Estimated by a model fitted to DFT

Q: What does surrogate r2SCAN+rVV10 give for a MnGa (001)/MoB2 (10-14) stack?
A: The work of separation W_sep is 4.2 J/m^2.

Q: What does surrogate r2SCAN+rVV10 give for C2/m Nb2Se(100) on P42/mnm MnF2(100) (remark: this method failed a lab check: work of separation)?
A: The work of separation W_sep is 1.1 J/m^2.

Q: What does surrogate r2SCAN+rVV10 give for a Nb3Si2 (110)/Pd2Si (10-10) stack?
A: The work of separation W_sep is 4 J/m^2.

Q: What does surrogate r2SCAN+rVV10 give for P63/mmc Mg(0001) on R-3m RbDyS2(0001) (remark: this method failed a lab check: work of separation)?
A: The work of separation W_sep is 0.2 J/m^2.

Q: What does surrogate r2SCAN+rVV10 give for F-43m AlSb(110) on R-3 Ba2BiSbO6(10-14)?
A: The work of separation W_sep is 1.1 J/m^2.

Q: What does surrogate r2SCAN+rVV10 give for Pm-3m CoAl(111) on P42/nmc HfO2(101) (remark: this method failed a lab check: work of separation)?
A: The work of separation W_sep is 1.9 J/m^2.

Q: What does surrogate r2SCAN+rVV10 give for a TmIn3 (110)/Ag (111) stack?
A: The work of separation W_sep is 1.8 J/m^2.

Q: What does surrogate r2SCAN+rVV10 give for a V (100)/ZrC (100) stack?
A: The work of separation W_sep is 3.5 J/m^2.

Q: What does surrogate r2SCAN+rVV10 give for Fm-3m Co(100) on Fm-3m HfC(100)?
A: The work of separation W_sep is 3 J/m^2.

Q: What does surrogate r2SCAN+rVV10 give for a Ca (111)/CaMoO4 (001) stack (remark: this method failed a lab check: a work of adhesion's change between two substrates)?
A: The work of separation W_sep is 1.2 J/m^2.

Q: What does surrogate r2SCAN+rVV10 give for a Fe (100)/SrSe (100) stack (remark: this method failed a lab check: work of separation)?
A: The work of separation W_sep is 0.8 J/m^2.

Q: What does surrogate r2SCAN+rVV10 give for Pm-3m NdCd(110) on P212121 BaSiO3(001) (remark: this method failed a lab check: work of separation)?
A: The work of separation W_sep is 0.9 J/m^2.